Surrogate-model predictions

ML-predicted HSE06 run on alpha-Al2O3 in R-3c, Fe_i defect in the first coordination shell of F occupying one O site finished: energy lowering upon pairing, F_O(-1) + Fe_i(0) + 2 e⁻ → F_O–Fe_i(-3) = 1.43 eV
surrogate HSE06 run on 3C-SiC, In on Si's site next to Ti on C's site finished: binding energy (positive if they attract) (between neutral defects) = 1.52 eV
ML-predicted HSE06 run on monoclinic HfO2, complex of indium in place of one hafnium atom and a K_i interstitial finished: binding energy associated with In_Hf(-1) + K_i(-1) → In_Hf–K_i(-2) = 0.5 eV
ML-estimated HSE06 run on wurtzite AlN in P63mc, single Y atom replacing Al with Ta substituting for Al as its nearest neighbour finished: binding energy (positive if they attract) (Ta_Al(+2) + Y_Al(0) → Ta_Al–Y_Al(+2)) = 0.11 eV
ML-predicted HSE06 run on wurtzite GaN in P63mc, Ta_Ga-Y_Ga pair finished: binding energy (positive if they attract) (Ta_Ga(0) + Y_Ga(0) → Ta_Ga–Y_Ga(0)) = 0.26 eV
ML-predicted HSE06 run on HfZrO4 in Pc, nearest-neighbor pair of a P atom occupying a Hf site and a Li_Hf substitution, an ordered alloy finished: complex binding energy for total charge -2 = 1.13 eV
estimated HSE06 run on α-quartz SiO2 in P3221, single C atom replacing Si paired with Cu occupying one Si site at nearest-neighbour distance finished: pair binding energy (C_Si(0) + Cu_Si(-3) → C_Si–Cu_Si(-3)) = 0.77 eV
ML-predicted HSE06 run on zinc-blende GaAs, Ca_Ga substitutional defect and Ga substituting for As side by side finished: binding energy for E_F pinned at the valence band's top = 0.85 eV
ML-HSE06 run on bixbyite In2O3, Zr-on-In substitution in the first coordination shell of the C_In substitutional defect finished: binding energy (Fermi level at mid-gap) = 0.18 eV